These calculated values have been blurred a little, so none is exact

The O_N-V_B complex in zinc-blende BN was studied in approximate HSE06, where its 0/-1 ionization level above the VBM equals 2.37 eV. The nearest-neighbour configuration of the Al_Si substitutional defect and B on the Si sublattice in c-Si was studied in approximate HSE06, where its transition level for -1/-2 relative to the VBM equals 0.67 eV. Within approximate HSE06, magnesium substituting for silicon next to magnesium at a silicon site in 4H-SiC (remark: Mg_Si–Mg_Si can rearrange into a lower defect) is found to have a ε(-2/-3) referenced to the valence band edge of 1.75 eV. A nearest-neighbor pair of substitutional Ta on the Zr sublattice and a Ge_Zr substitution in monoclinic ZrO2 (P21/c) was studied in approximate HSE06, where its location of ε(+1/-1) above the valence band edge equals 3.53 eV. Substitutional S on the O site immediately neighbouring the Nb_Hf substitutional defect in monoclinic HfO2 (P21/c) was studied in approximate HSE06 (remark: Nb_Hf–S_O(+7) may not be converged; a level of Nb_Hf–S_O may be missing), where its +7/+5 level relative to the VBM equals 0.14 eV. Within approximate HSE06, Fe on Ga's site next to Zr on Ga's site in monoclinic Ga2O3 is found to have a E(+1/0) − E_VBM of 3.05 eV. Si occupying one La site paired with one F atom in place of a host O atom at nearest-neighbour distance in hexagonal La2O3 was studied in approximate HSE06, where its (+2/0) level measured from the valence band maximum equals 4.81 eV. Within approximate HSE06, Hf substituting for Al paired with Be at a site normally held by Al at nearest-neighbour distance in wurtzite AlN (remark: at or just beyond a band edge in HSE06) is found to have a transition level for -1/-2 relative to the VBM of 5.45 eV.